At the ML-r²SCAN level, MgTlRbBr₆ [P4₂nm, no. 102] shows an effective mass (holes) of 2.77 m0. According to ML-r2SCAN+rVV10 with HSE06 band edges, C2/c MgGeO3(11-1) on P63/mmc CuScO2(10-10) has a valence band offset of MgGeO₃ with respect to CuScO₂ of -2.30 eV. At the ML-r2SCANh level, La₂O₃ [P6₃mc, no. 186] (remark: without LO-TO splitting) shows a highest Γ-point phonon frequency of 504 cm⁻¹. According to ML-r²SCAN, a neutral O vacancy (VO) in K₃Te₄O₁₂ [Im3̄m, no. 229] (in the oxygen-rich limit) has a defect formation energy of 1.26 eV. At the ML-r2SCAN with HSE06 band edges level, interstitial O in Bi2ZnO6 [P42/mnm] (remark: further charges may be stable) shows a donor level (+/0) above Ev of 0.84 eV. According to ML-r2SCAN+U, PbCrO₅As [C2/c, no. 15] (at T = 300 K) has a lattice thermal conductivity κ_pure of isotopically pure material of 2.95 W/m·K. At the ML-r²SCAN level, the (116) face of In₂ScPS₂ [I4̄m2, no. 119] shows a surface formation energy of 0.51 J/m². At the ML-r²SCAN level, non-crystalline Si₀.₅₈P₀.₃₄B₀.₀₈O₂.₁₃ (remark: a learned potential made the glass) shows a static relative permittivity of 4.16. According to ML-r²SCAN, RhFe₈ [I4/mmm, no. 139] has a predicted band gap Eg of 0.00 eV. According to ML-r²SCAN, a dilute Hf dopant in face-centered cubic Al has an enthalpy of solution from the pure element of -1.09 eV. According to ML-r²SCAN, a dilute Sn solute in Co [Fm-3m] has an enthalpy of solution from the pure element of 0.65 eV. According to ML-r2SCAN+rVV10, ThNCl [P4/nmm] has an effective mass (holes) of 1.23 m0. At the ML-r²SCAN level, Mo alloyed with Tl (T = 500 K) shows a GB segregation free energy of -1.38 eV. At the ML-r2SCAN+rVV10 level, NiS₂C₂N₂ [C2/m, no. 12] shows an effective mass (holes) of 1.60 m0. According to ML-r2SCAN+rVV10, P21/m MoTe2(001) on Pm-3m ScRh3(100), fit 4 (remark: this method failed a lab check) has a work of separation per unit area of 1.94 J/m². At the ML-r2SCAN with HSE06's shift level, non-crystalline As₁₈Si₈₂ (remark: a learned potential made the glass; this method failed a lab check) shows a predicted Tauc gap energy ET of 1.37 eV. According to ML-r2SCAN with HSE06 band edges, F on In's site in Ba2InF7 [Pnma] (in the growth that favours it most) (remark: further charges may be stable) has a ΔHf (EF = E_VBM + Eg/2) of 1.74 eV. At the ML-r2SCAN+U level, Fe12CoW6SO31 [Pmn21] shows an electron band mass of 6.7 m0. According to ML-r2SCAN+rVV10, amorphous Nb74Ti16Pb10 oxide (remark: a learned potential made the glass) has an energy of formation of -2.83 eV per atom. At the ML-r²SCAN level, PdCuAl₂ [P2/m, no. 10] shows a ρ(300 K) of 7.2 uOhm cm. According to ML-GW (G0W0@r2SCAN), CaAgF4 [I41/a] has a predicted band gap Eg of 3.68 eV. According to ML-HSE06 with spin–orbit coupling, Al0.25Ga0.75Sb/In0.25Al0.75Sb on AlSb(001) (remark: this method failed a lab check) has a valence band offset of Al₀.₂₅Ga₀.₇₅Sb with respect to In₀.₂₅Al₀.₇₅Sb of 0.19 eV. According to ML-r2SCAN with HSE06 band edges, interstitial H in Bi2(SO4)(TeO3)2 [C2/c] (in the growth that favours it most) (remark: further charges may be stable) has a ΔHf (EF = E_VBM + Eg/2) of 0.56 eV. At the ML-r²SCAN level, TiGa3 on AlGaSb2(001) shows an interfacial energy of 1.08 J/m².